# Values estimated by a neural network for real and hypothetical materials (not first-principles results)

Ta(110)/corundum-structured Ga$_2$O$_3$(11−20) | ML-r2SCAN+rVV10 with HSE06 band edges | electron barrier 0.28 eV
PtNbSi (Pnma), (101) surface plane | ML-DFT-r2SCAN | work function 4.40 eV
amorphous GaLaO$_3$ deposited on GaN | ML-r2SCAN with hybrid band edges (remark: a learned potential made the glass; this method failed a lab check) | electron barrier 1.33 eV
Cd$_2$SiS$_4$ (I-4), temperature: 300 | ML-r2SCAN+rVV10 | mean lattice thermal conductivity with one isotope of each element at 300 K by the Boltzmann equation in r2SCAN 4.6 W/(m K)
TmRh6Ta4 (P-6m2), (11-22) surface | ML-DFT-r2SCAN | work function 4.16 eV
amorphous Ag52Sb15Se21S12 | ML-r2SCAN with HSE06's shift (remark: a learned potential made the glass; this method failed a lab check) | estimated Tauc gap 1.06 eV
melt-quenched amorphous Al$_{44}$Sb$_{20}$Se$_{36}$ | ML-r2SCAN+rVV10 (remark: a learned potential made the glass) | formation energy -0.56 eV/atom
Hg3O (P3121) | ML-DFT-r2SCAN | electronic permittivity by r2SCAN 11.0
InP(110)/ScNiGa$_2$ interface | ML-DFT-r2SCAN | interface energy 0.32 J/m²
junction between β-AlIn$_{0.25}$Ga$_{0.75}$O$_3$ and β-Al$_{1.25}$In$_{0.25}$Ga$_{0.5}$O$_3$ on β-AlGaO$_3$(−201) | an ML model of a dielectric-dependent hybrid+SOC (remark: this method failed a lab check) | electron barrier from the first layer into the second 0.15 eV
Hf2TaAlTe2O14 (P21/c) | ML-DFT-r2SCAN | electronic permittivity by r2SCAN 4.20
In$_2$BaSe$_4$ (P6$_3$) | ML-DFT-HSE06 | estimated band gap 2.60 eV
Ta$_2$LaAsTe$_2$ (P6$_3$/mmc) | ML-DFT-r2SCAN | estimated band gap 0.00 eV
Li on AlSb(001) | ML-DFT-r2SCAN | interface energy -2.12 J/m²
junction between Al$_{0.8125}$Ga$_{0.1875}$P and In$_{0.1875}$Al$_{0.375}$Ga$_{0.4375}$As on GaAs(001) | ML-HSE06+SOC (remark: this method failed a lab check) | hole barrier from the first layer into the second -0.67 eV
Mn$_7$LaO$_{12}$ (Im-3) | ML-DFT-r2SCAN | estimated band gap 0.00 eV
SeTe$_2$ (Pa-3), v$_\text{Te}$[0] defect, Te-rich conditions | ML-r2SCAN+rVV10 | formation energy 0.61 eV
β-Al0.25In0.25Ga1.5O3/β-In0.25Ga1.75O3 on β-AlIn0.25Ga0.75O3(−201) | an ML model of a dielectric-dependent hybrid+SOC (remark: this method failed a lab check) | electron barrier from the first layer into the second -0.15 eV
Tl(0001)/YTaO$_4$(−111) | ML-r2SCAN+rVV10 (remark: this method failed a lab check) | work of separation 0.41 J/m²
BiPtAlO6 (P-31c) | ML-DFT-r2SCAN | estimated band gap 0.00 eV
amorphous SiO$_2$–crystalline Zr$_3$MoC$_4$ interface | ML-DFT-r2SCAN (remark: a learned potential made the glass) | unrelaxed work of separation 1.05 J/m²
InGaTe2 (Cmmm) | ML-DFT-r2SCAN | electronic permittivity by r2SCAN 9.8
melt-quenched amorphous Hf$_{0.52}$Y$_{0.48}$O$_{0.704}$N$_{0.704}$ | ML-r2SCAN with HSE06's shift (remark: a learned potential made the glass; this method failed a lab check) | estimated Tauc gap 3.22 eV
Al$_6$Ga$_8$Pd$_{16}$NbLi (Fm-3m) | ML-DFT-r2SCAN | estimated band gap 0.00 eV
LaAlGe3 (I4mm) | ML-DFT-r2SCAN | estimated band gap 0.00 eV
AlCoCsH$_6$ (C2/c) | ML-DFT-r2SCAN | shear modulus 12.2 GPa
film of hexagonal NbSi$_2$(10-11) on orthorhombic Si$_2$CN$_4$(100) | ML-r2SCAN+rVV10 with HSE06 band edges (remark: this method failed a lab check) | electron barrier 3.16 eV
melt-quenched amorphous (Ta$_2$O$_5$)$_{0.379}$(HfO$_2$)$_{0.455}$(ZrO$_2$)$_{0.166}$ | ML-r2SCAN+rVV10 (remark: a learned potential made the glass) | Young's modulus 112 GPa
LaC$_9$ (P-62m), v$_\text{La}$ migration, path: the easiest | ML-r2SCAN on a learned potential's paths | migration barrier 2.00 eV
a-Fe$_{45}$Nb$_{11}$W$_8$P$_{36}$ | ML-DFT-r2SCAN (remark: a learned potential made the glass) | density 7.81 g/cm³
FeBa$_2$H$_6$ (Fm-3m) | ML-DFT-r2SCAN | formation energy -0.54 eV/atom
potassium beta-alumina (Al$_{11}$KO$_{17}$) | ML-r2SCANh | static dielectric constant 8.9